# Properties predicted by machine learning for real and hypothetical materials

Compound & Space group & System & Theory & Remark & Result \\
\hline
LaFeZn & P-62m & - & ML-r²SCAN & - & predicted band gap 0.00 eV \\
Ni2TiIn & Fm-3m & - & ML-r²SCAN & - & electrical resistivity at 300 K 58 μΩ-cm \\
interface of Ca0.5Pb0.5HfO3 with Y0.5Bi0.5Sc0.75Lu0.25O3, coherently strained to (001)-oriented LaScO3 & - & - & an ML model of a dielectric-dependent hybrid with spin–orbit coupling & this method failed a lab check & conduction-band edge of the second layer above that of the first layer -0.38 eV \\
Ba3SrSb2O9 & P63/m & migration of the O vacancy, ion charge: -2, path: the easiest & ML-r²SCAN on a learned potential's paths & - & diffusion energy barrier 0.47 eV \\
Ta2RePt & Fm-3m & - & ML-r²SCAN & - & elastic shear modulus 76 GPa \\
Ca8Al2Ge & Immm & (110) surface plane & ML-r²SCAN & - & work function 2.60 eV \\
Li(110) on a brookite-structured TiO2(110) substrate & - & - & ML-r²SCAN+rVV10 & this method failed a lab check & work of separation 2.12 J m⁻² \\
Ru(0001) on Mo2N(100) (anti-anatase structure) & - & - & ML-r²SCAN+rVV10 & this method failed a lab check & work of separation 4.32 J m⁻² \\